Formula & Method & Remark & Conduction band offset (CBO, the insulator relative to the semiconductor) [eV] \\
\hline
a-Tm$_{0.7}$Al$_{0.3}$O$_{1.29}$N$_{0.14}$/GaSb & ML-r2SCAN with hybrid band edges & a learned potential made the glass; this method failed a lab check; 4f levels left out & 2.2 \\